1. TiCu₂ [C2/m]: ML-DFT-r2SCAN interband ε2 (1.25 eV) 29.9
2. Ti₆Zn₂Sb₂IrPd₇ [Pm3̄]: ML-DFT-r2SCAN interband ε2 (1.25 eV) 31.8
3. Hf₂AuSc [P6₃/mmc]: ML-DFT-r2SCAN interband ε2 (1.25 eV) 28.4
4. MnPt15In4 [C2/m]: ML-DFT-r2SCAN interband ε2 (1.25 eV) 34.8
5. Ce₂Ga₂Si₂IrPd [Pmmm]: ML-DFT-r2SCAN interband ε2 (1.25 eV) 27.1
6. Ca4La2Sc3As12Ir3 [P2/m]: ML-DFT-r2SCAN interband ε2 (1.25 eV) 12.7
7. NiAu8 [P312]: ML-DFT-r2SCAN interband ε2 (1.25 eV) 24.6
8. Zn4FeSb [F-43m]: ML-DFT-r2SCAN interband ε2 (1.25 eV) 43.6
9. SrRuSb₂ [P2₁/m]: ML-DFT-r2SCAN interband ε2 (1.25 eV) 18.4
10. Sc₄CuGa₃ [Amm2]: ML-DFT-r2SCAN interband ε2 (1.25 eV) 25.7
11. Sc₂Si₂NiPd [P6₃/mcm]: ML-DFT-r2SCAN interband ε2 (1.25 eV) 23.2
12. La₅OC₄ [Immm]: ML-DFT-r2SCAN interband ε2 (1.25 eV) 12.2
13. CaY3Si4P4Ir [P1]: ML-DFT-r2SCAN interband ε2 (1.25 eV) 12.1
14. Zr₂CuAl [P4/mmm]: ML-DFT-r2SCAN interband ε2 (1.25 eV) 30.8
15. ZnTaCo [Fmmm]: ML-DFT-r2SCAN interband ε2 (1.25 eV) 33.4
16. LaRu₂PtGe [P4/nmm]: ML-DFT-r2SCAN interband ε2 (1.25 eV) 31.9
17. HfCoAsP [P6₃mc]: ML-DFT-r2SCAN interband ε2 (1.25 eV) 25.6
18. LiInAg₅Au₅ [P6̄m2]: ML-DFT-r2SCAN interband ε2 (1.25 eV) 18.7
19. ZnCuAgAu [P1]: ML-DFT-r2SCAN interband ε2 (1.25 eV) 13.8
20. PdAgNiGa [F4̄3m]: ML-DFT-r2SCAN interband ε2 (1.25 eV) 12.7
21. Ba2Er3InAl5 [P-6m2]: ML-DFT-r2SCAN interband ε2 (1.25 eV) 29.5
22. Mg2SrZn4Sn [R-3m]: ML-DFT-r2SCAN interband ε2 (1.25 eV) 39.8
23. VCr₄As₃S [C2/m]: ML-r²SCAN+rVV10 interband ε2 (1.25 eV) 20.1
24. VCrP2 [P-3m1]: ML-DFT-r2SCAN interband ε2 (1.25 eV) 27.6